Machine-learning estimates, not calculations

When Cr migration by the interstitial mechanism in YOF (R-3m) (rhombohedral, charge +2) is calculated with ML-r²SCAN, the migration barrier is 2.13 eV.